amorphous Si77Ti15Y8 oxide by ML-r²SCAN (remark: a learned potential made the glass) -> ε(0) 5.71
amorphous Si75B25 oxynitride with 11% N by ML-r²SCAN (remark: a learned potential made the glass) -> ε(0) 3.98
amorphous Ti0.51La0.49O1.755 by ML-r²SCAN (remark: a learned potential made the glass) -> ε(0) 24.9
amorphous Si0.65N0.21H0.14 (density 2.251 g/cm³) by ML-r²SCAN (remark: a learned potential made the glass) -> ε(0) 12.4
amorphous Al56Ni30Ge14 oxide by ML-r²SCAN (remark: a learned potential made the glass) -> ε(0) 9.6
amorphous Si0.79B0.15Zn0.06O1.865 by ML-r²SCAN (remark: a learned potential made the glass) -> ε(0) 4.00
amorphous Ge16Sb50Te34 by ML-r²SCAN (remark: a learned potential made the glass) -> ε(0) 41.8
amorphous Ga0.33In0.31Si0.21Sn0.15O1.68 by ML-r²SCAN (remark: a learned potential made the glass) -> ε(0) 11.4
amorphous Sc0.41Ti0.34Zr0.25O1.795 by ML-r²SCAN (remark: a learned potential made the glass) -> ε(0) 24.4
amorphous Zn0.58Ga0.25W0.17O1.465 by ML-r²SCAN (remark: a learned potential made the glass) -> ε(0) 12.7
amorphous Si40Zr24Al18Zn18 oxide by ML-r²SCAN (remark: a learned potential made the glass) -> ε(0) 9.5
amorphous Ta0.56Mg0.18Al0.17Ti0.09O2.015 by ML-r²SCAN (remark: a learned potential made the glass) -> ε(0) 16.0
amorphous Bi0.7W0.3O1.95 by ML-r²SCAN (remark: a learned potential made the glass) -> ε(0) 22.7
amorphous Ge43Zr30Ni27 oxide by ML-r²SCAN (remark: a learned potential made the glass) -> ε(0) 12.7
amorphous Ta0.63La0.37O2.13 by ML-r²SCAN (remark: a learned potential made the glass) -> ε(0) 20.2
amorphous Si0.51Al0.21B0.2Li0.08O1.675 by ML-r²SCAN (remark: a learned potential made the glass) -> ε(0) 4.61